Machine-learning estimates, not calculations

* Mg(10-11)/Li3PO4(100): surrogate r2SCAN+rVV10 (remark: this method failed a lab check: work of separation) work of separation 0.43 J/m^2
* ScAl3(110)/hexagonal Co(10-11): surrogate r2SCAN+rVV10 work of separation 3.53 J/m^2
* Cmcm ScGe(010) on I41/amd Sn(101): surrogate r2SCAN+rVV10 work of separation 1.42 J/m^2
* Ni3S2(21-31)/CdAs2(110): surrogate r2SCAN+rVV10 (remark: this method failed a lab check: work of separation) work of separation 0.77 J/m^2
* Al3Sc(111)/CeO2(110) stack: surrogate r2SCAN+rVV10 (remark: this method failed a lab check: a work of adhesion's change between two substrates) work of separation 2.12 J/m^2
* bcc W(110)/Ni(111): surrogate r2SCAN+rVV10 work of separation 5.57 J/m^2
* Sn(100)/Pd2Si(11-21): surrogate r2SCAN+rVV10 work of separation 1.67 J/m^2
* HfB12(100)/LaZn(100): surrogate r2SCAN+rVV10 work of separation 3.75 J/m^2
* ScTe(10-11)/CrB(010): surrogate r2SCAN+rVV10 work of separation 3.21 J/m^2
* Cmcm Fe3Al2Si4(001) on C2/m TaSb2(001): surrogate r2SCAN+rVV10 work of separation 3.41 J/m^2
* Nd(0001)/CoGa3(001): surrogate r2SCAN+rVV10 work of separation 2.92 J/m^2
* ZrW2(111)/cubic ZnS(110): surrogate r2SCAN+rVV10 (remark: this method failed a lab check: work of separation) work of separation 2.64 J/m^2
* Mn2Au(103)/CuGaSe2(110): surrogate r2SCAN+rVV10 (remark: this method failed a lab check: work of separation) work of separation 1.51 J/m^2
* CuAl(11-2)/MgO(100): surrogate r2SCAN+rVV10 (remark: this method failed a lab check: work of separation) work of separation 0.8 J/m^2
* HfC(100)/LiZnN(110): surrogate r2SCAN+rVV10 (remark: this method failed a lab check: work of separation) work of separation 2.54 J/m^2
* Pd4Se(110)/TaO2(101): surrogate r2SCAN+rVV10 work of separation 2.5 J/m^2
* CuS(0001)/TiAl(001): surrogate r2SCAN+rVV10 work of separation 5.5 J/m^2
* Ni3Se2(10-11)/rhombohedral GeTe(11-20): surrogate r2SCAN+rVV10 (remark: this method failed a lab check: work of separation) work of separation 0.97 J/m^2
* Pm-3m YbHg(100) on P-4m2 InGaAs2(001) [zincblende (100)]: surrogate r2SCAN+rVV10 (remark: this method failed a lab check: work of separation) work of separation 2.07 J/m^2
* TaP(001)/trigonal Pr2O3(0001): surrogate r2SCAN+rVV10 (remark: this method failed a lab check: work of separation) work of separation 2.36 J/m^2
* CuAu(101)/V2O5(001) stack: surrogate r2SCAN+rVV10 (remark: this method failed a lab check: a work of adhesion's change between two substrates) work of separation 0.67 J/m^2
* GdScO3(001)/La3TaO7(001): surrogate r2SCAN+rVV10 work of separation 1.66 J/m^2
* Fe2B(101)/rhombohedral GeTe(11-20): surrogate r2SCAN+rVV10 (remark: this method failed a lab check: work of separation) work of separation 1.97 J/m^2
* Nb3Sn(110)/Ti2GaC(10-10): surrogate r2SCAN+rVV10 work of separation 3.51 J/m^2